Si$_{0.5625}$Ge$_{0.4375}$/In$_{0.625}$Al$_{0.375}$Sb heterostructure, coherently strained to (110)-oriented GaAs by ML-HSE06 + SOC (remark: this method failed a lab check) => hole barrier from the first layer into the second -1.0 eV
Sr$_7$CaY$_{14}$B$_2$S$_{32}$ (P-1, #2) by ML-r²SCAN+rVV10 => energy of formation -2.3 eV/atom
HfPt$_2$Zn (Pmmn, #59), (001) facet by an ML model of the study of adsorption in HSE06+D4 (starting from r²SCAN's structures) => adsorption energy of O by HSE06+D4 0.0 eV
Y$_4$Ti$_2$Ga$_2$BiO$_{15}$ (I4/mmm, #139) by ML-r²SCAN+rVV10 => bulk modulus 188 GPa
Cu$_2$SiSnSe$_4$ (Cc, #9) by ML-r²SCANh => energy of formation -0.4 eV/atom
NdOBr (001)/hexagonal MoTe$_2$ (0001) stack by ML-r²SCAN+rVV10 with HSE06 band edges (remark: 4f levels left out) => valence offset (film less substrate) -2.7 eV
Zr$_6$Cl$_4$O$_3$F$_8$ (P-1, #2) by ML-HSE06+D3 => estimated band gap 1.5 eV
BaSn gate electrode on a-SiO$_2$ by ML-DFT (r2SCAN) (remark: a learned potential made the glass) => unrelaxed work of separation 1.7 J/m²
B$_2$Sc$_3$Zn$_3$ (Immm, #71) by ML-DFT (r2SCAN) => plasma frequency 3.5 eV
a-Si-Al-Sr-O-N (cation ratio Si:Al:Sr = 51:37:12, N/(N+O) = 0.23) by ML-DFT (r2SCAN) (remark: a learned potential made the glass) => formation energy -2.6 eV/atom
Na$_3$GaTe$_3$ (P2$_1$/c, #14) by ML-DFT (r2SCAN) => mean electron mass 0.9 m_e
CsAc$_2$F$_7$ (Cmmm, #65), (100) facet, from the bulk band edges by ML-hybrid DFT (HSE06) => ionization energy 8.6 eV